Values estimated by a neural network

Ac₆V₂Ge₂PtO₁₂ [No. 2] / ML-r2SCAN meta-GGA / dimensionless Fröhlich hole–phonon coupling constant 3.3
AgLi₂PS₄ [No. 31] / ML-r2SCAN meta-GGA / dimensionless Fröhlich hole–phonon coupling constant 1.69
Sr2CrN3 [P-1] / ML-r2SCAN meta-GGA / dimensionless Fröhlich hole–phonon coupling constant 3.14
Bi2MgS4 [C2/m] / ML-r2SCAN meta-GGA / dimensionless Fröhlich hole–phonon coupling constant 1.90